Surrogate-model predictions

crystal & method & remark & work of separation [J/m²] \\
\hline
Hf3Si2(110) [P4/mbm]/Rb2PbCl6(110) [Fm-3m] & ML-predicted r²SCAN+rVV10 & this method failed a lab check: work of separation & 3.2 \\
TaN(10-10) [P-62m]/InF3(01-12) [R-3c] & ML-predicted r²SCAN+rVV10 & this method failed a lab check: work of separation & 2.81 \\
P4/mbm V3B2(201) on Pm-3m CoAl(100) & ML-predicted r²SCAN+rVV10 & - & 5.76 \\
ZrB12(110) [Fm-3m]/ZrO2(100) [P42/nmc] & ML-predicted r²SCAN+rVV10 & this method failed a lab check: work of separation & 2.62 \\